compound & theory & remark & hole barrier from the first layer into the second [eV] \\
\hline
barium titanate/K$_{0.5}$Ag$_{0.5}$TaO$_3$ grown on SmScO$_3$(001) & an ML model of a dielectric-dependent hybrid + SOC & this method failed a lab check & 0.13 \\
BiSc$_{0.5}$In$_{0.5}$O$_3$/LaIn$_{0.25}$Y$_{0.75}$O$_3$ grown on BaTiO$_3$(001) & an ML model of a dielectric-dependent hybrid + SOC & this method failed a lab check & 0.92 \\
β-Al$_{1.25}$Ga$_{0.75}$O$_3$/β-Al$_{1.25}$In$_{0.5}$Ga$_{0.25}$O$_3$ grown on β-Al$_{0.5}$Ga$_{1.5}$O$_3$($\bar{2}$01) & an ML model of a dielectric-dependent hybrid + SOC & this method failed a lab check & -0.45 \\
SrZr$_{0.25}$Ti$_{0.75}$O$_3$/lanthanum scandate grown on K$_{0.5}$Na$_{0.5}$TaO$_3$(001) & an ML model of a dielectric-dependent hybrid + SOC & this method failed a lab check & -0.04 \\
YGa$_{0.25}$Lu$_{0.75}$O$_3$/strontium stannate grown on PbHf$_{0.5}$Sn$_{0.5}$O$_3$(001) & an ML model of a dielectric-dependent hybrid + SOC & this method failed a lab check & 1.03 \\
β-Al$_{1.5}$Ga$_{0.5}$O$_3$/β-Al$_{0.75}$In$_{0.25}$GaO$_3$ grown on β-Al$_{0.5}$In$_{0.25}$Ga$_{1.25}$O$_3$(010) & an ML model of a dielectric-dependent hybrid + SOC & this method failed a lab check & -0.15 \\
SrZr0.75Sn0.25O3/KTaO3 on Ba0.5Pb0.5SnO3(001) & an ML model of a dielectric-dependent hybrid + SOC & this method failed a lab check & -0.56 \\
lead titanate/lanthanum scandate grown on PbSnO$_3$(001) & an ML model of a dielectric-dependent hybrid + SOC & this method failed a lab check & 1.10 \\
SrSn0.25Ti0.75O3/La0.5Bi0.5Sc0.5Lu0.5O3 on AgTaO3(001) & an ML model of a dielectric-dependent hybrid + SOC & this method failed a lab check & -1.04 \\
lead metastannate/silver tantalate grown on Ba$_{0.5}$Sr$_{0.5}$TiO$_3$(001) & an ML model of a dielectric-dependent hybrid + SOC & this method failed a lab check & -0.04 \\
Ba$_{0.5}$Sr$_{0.5}$TiO$_3$/PbTi$_{0.5}$Ge$_{0.5}$O$_3$ grown on KNbO$_3$(001) & an ML model of a dielectric-dependent hybrid + SOC & this method failed a lab check & -0.77 \\
BaSnO3/BaTi0.25Ge0.75O3 on SrSnO3(001) & an ML model of a dielectric-dependent hybrid + SOC & this method failed a lab check & -0.79 \\
silver niobate/K$_{0.5}$Na$_{0.5}$NbO$_3$ grown on PrScO$_3$(001) & an ML model of a dielectric-dependent hybrid + SOC & this method failed a lab check & 0.58 \\
KTa$_{0.5}$Nb$_{0.5}$O$_3$/Y$_{0.5}$Bi$_{0.5}$ScO$_3$ grown on K$_{0.5}$Na$_{0.5}$NbO$_3$(001) & an ML model of a dielectric-dependent hybrid + SOC & this method failed a lab check & -0.97 \\
β-Al$_{0.5}$In$_{0.5}$GaO$_3$/β-Al$_{0.75}$Ga$_{1.25}$O$_3$ grown on β-Al$_{1.5}$In$_{0.5}$O$_3$(010) & an ML model of a dielectric-dependent hybrid + SOC & this method failed a lab check & 0.20 \\
PbZr$_{0.25}$Sn$_{0.75}$O$_3$/PbTi$_{0.25}$Ge$_{0.75}$O$_3$ grown on SrZrO$_3$(001) & an ML model of a dielectric-dependent hybrid + SOC & this method failed a lab check & -0.28 \\